Surrogate-model predictions for known or invented materials (not calculations)

RuAl deposited on CdTe(001) by ML-r2SCAN with HSE06 band edges (remark: this method failed a lab check) -> Schottky barrier Φ$_n$ 0.54 eV
ZrRuSi deposited on Ge(111) by ML-r2SCAN with HSE06 band edges (remark: this method failed a lab check) -> Schottky barrier Φ$_n$ 0.48 eV
ZrSi$_2$ deposited on ZnO(0001) by ML-r2SCAN with HSE06 band edges (remark: this method failed a lab check) -> Schottky barrier Φ$_n$ -0.80 eV
PdCoO$_2$ deposited on 4H-SiC(0001) by ML-r2SCAN with HSE06 band edges (remark: this method failed a lab check) -> Schottky barrier Φ$_n$ 1.70 eV